Zr3Ru2Au [P4/mmm] by ML-r2SCAN meta-GGA -> Poisson ratio 0.346
Sr2Pt3Si5 [Ibam, #72] by ML-r2SCAN meta-GGA -> Poisson ratio 0.293
Ca6Zr5P [Cmmm, #65] by ML-r2SCAN meta-GGA -> Poisson ratio 0.261
NbNiRuZn [I-4m2, #119] by ML-r2SCAN meta-GGA -> Poisson ratio 0.346
ordered CaMg0.5Cd1.5 [R-3, #148] by ML-r2SCAN meta-GGA -> Poisson ratio 0.285
La4CeYTl6S12 [R-3] by ML-r²SCAN+rVV10 -> Poisson ratio 0.288
Sn4Ir7PdF4 [Amm2] by ML-r2SCAN meta-GGA -> Poisson ratio 0.344
TiTaAl2 [Pmmn] by ML-r2SCAN meta-GGA -> Poisson ratio 0.277